Estimated by a model fitted to DFT

According to ML-r2SCAN+rVV10, tetragonal Ta2Si (112) on ε-GaSe (0001) (remark: this method failed a lab check: work of separation) has a work of separation of 1.3 J/m².
At the ML-r2SCAN+rVV10 level, β-Ta2N (10-10) on hexagonal NbSi2 (10-11) shows a work of separation of 3.9 J/m².
According to ML-r2SCAN+rVV10, Mn5Si3-type Y5Si3 (0001) on tetragonal YB4 (100) has a work of separation of 3.2 J/m².
According to ML-r2SCAN+rVV10, TiSi2 (010) (Cmcm) on rhombohedral Pt2Te3 (0001) has a work of separation of 1.6 J/m².